Machine-learning estimates, not calculations

MoO3(100) (Pnma) on SrS2(001) (I4/mcm)
functional: surrogate r²SCAN+rVV10
work of separation per unit area: 0.53 J/m^2

P-6m2 WC(10-11) on P-3m1 Ta2C(0001)
functional: surrogate r²SCAN+rVV10
work of separation per unit area: 5.75 J/m^2

Mo(110) in contact with Ta-terminated Ta2N(10−11) (ε-Fe2N structure)
functional: surrogate r²SCAN+rVV10
remark: this method has passed no lab check, and failed one on pairs that react
interface separation energy: 4.8 J/m^2

Y4C5(100) (Pbam) on Ho(0001) (P63/mmc)
functional: surrogate r²SCAN+rVV10
work of separation per unit area: 2.22 J/m^2

ZrSiS(001) (P4/nmm) on TbZn(100) (Pm-3m)
functional: surrogate r²SCAN+rVV10
work of separation per unit area: 2.36 J/m^2

Ta2Ni(101) (I4/mcm) on VB2(10-11) (P6/mmm)
functional: surrogate r²SCAN+rVV10
work of separation per unit area: 4.77 J/m^2

K(110) on PdSi(011) (MnP structure)
functional: surrogate r²SCAN+rVV10
remark: this method has passed no lab check, and failed one on pairs that react
interface separation energy: 1.39 J/m^2

P-3m1 Ta2C(0001) on F-43m CuBr(111)A
functional: surrogate r²SCAN+rVV10
remark: this method failed a lab check: work of separation
work of separation per unit area: 1.97 J/m^2

InOF(100) (Fddd) on MgAl2Se4(0001) (R-3m)
functional: surrogate r²SCAN+rVV10
work of separation per unit area: 0.45 J/m^2

Ni2B(101) (I4/mcm) on ScGe(001) (Cmcm)
functional: surrogate r²SCAN+rVV10
work of separation per unit area: 3.19 J/m^2

HoTe(100) (Fm-3m) on SrMg2As2(10-11) (P-3m1)
functional: surrogate r²SCAN+rVV10
remark: this method failed a lab check: work of separation
work of separation per unit area: 0.76 J/m^2

TiAl(101) on Sc-ended ScB2(11−21) (aluminium diboride structure)
functional: surrogate r²SCAN+rVV10
remark: this method has passed no lab check, and failed one on pairs that react
interface separation energy: 2.18 J/m^2

CdS(111)A (F-43m) on InP(111)B (F-43m)
functional: surrogate r²SCAN+rVV10
work of separation per unit area: 1.71 J/m^2

F-43m GaN(110) on P-3m1 SrMg2As2(0001)
functional: surrogate r²SCAN+rVV10
work of separation per unit area: 1.36 J/m^2

CaMoO4(001) (I41/a) on Rb2SnCl6(100) (Fm-3m)
functional: surrogate r²SCAN+rVV10
work of separation per unit area: 0.27 J/m^2

Ti(10-10) (P63/mmc) on SrCu2O2(100) (I41/amd)
functional: surrogate r²SCAN+rVV10
remark: this method failed a lab check: work of separation
work of separation per unit area: 3.09 J/m^2

CdP2(100) (Pna21) on CuAlS2(110) (I-42d)
functional: surrogate r²SCAN+rVV10
work of separation per unit area: 0.79 J/m^2

SiC(110) (F-43m) on NdSe2(100) (P21/c)
functional: surrogate r²SCAN+rVV10
work of separation per unit area: 1.33 J/m^2

TaP(001) (I41md) on ScAlN2(010) (Pmc21) [wurtzite (10-10)]
functional: surrogate r²SCAN+rVV10
remark: this method failed a lab check: work of separation
work of separation per unit area: 2.93 J/m^2

YMg(100) (Pm-3m) on ScSe(100) (Fm-3m)
functional: surrogate r²SCAN+rVV10
work of separation per unit area: 1.7 J/m^2

TiN(001) in contact with NiSi2(111) (fluorite structure)
functional: surrogate r²SCAN+rVV10
remark: this method has passed no lab check, and failed one on pairs that react
interface separation energy: 1.7 J/m^2

Pm-3n Cr3Si(111) on Fm-3m CoSi2(111)
functional: surrogate r²SCAN+rVV10
work of separation per unit area: 5.09 J/m^2

Pbcn V2C(111) on P6/mmm CoSn(10-10)
functional: surrogate r²SCAN+rVV10
work of separation per unit area: 3.69 J/m^2

HoRh(100) (Pm-3m) on Fe2B(001) (I4/mcm)
functional: surrogate r²SCAN+rVV10
work of separation per unit area: 4.44 J/m^2

Ce(001) in contact with Y2Si2O7(110) (thortveitite structure)
functional: surrogate r²SCAN+rVV10
remark: this method failed a lab check: a work of adhesion's change between two substrates
interface separation energy: 1.28 J/m^2

HfB2(10-11) (P6/mmm) on RhSi(110) (P213)
functional: surrogate r²SCAN+rVV10
work of separation per unit area: 2.92 J/m^2

In(110) (I4/mmm) on LaNi2(100) (Fd-3m)
functional: surrogate r²SCAN+rVV10
work of separation per unit area: 2.36 J/m^2

YRh2(111) (Fd-3m) on Zn(0001) (P63/mmc)
functional: surrogate r²SCAN+rVV10
work of separation per unit area: 3.14 J/m^2

Ca(001) on TaSi2(0001) (C40 structure)
functional: surrogate r²SCAN+rVV10
remark: this method has passed no lab check, and failed one on pairs that react
interface separation energy: 1.99 J/m^2

C2/c NdB3O6(10-1) on P213 ZrOS(100)
functional: surrogate r²SCAN+rVV10
work of separation per unit area: 1.43 J/m^2

Pm-3m TiTc(111) on Cmcm ScGe2(010)
functional: surrogate r²SCAN+rVV10
work of separation per unit area: 4.28 J/m^2

HoN(100) (Fm-3m) on OsSb2(101) (Pnnm)
functional: surrogate r²SCAN+rVV10
work of separation per unit area: 1.44 J/m^2